Surrogate-model predictions

Task: estimate the ML-predicted r2SCAN+rVV10 result for Zr(0001) on TiSi2(010) (C49 structure) (remark: this method has passed no lab check, and failed one on pairs that react).
Answer: reversible work per unit area to separate the interface into two free surfaces 3.82 J m⁻²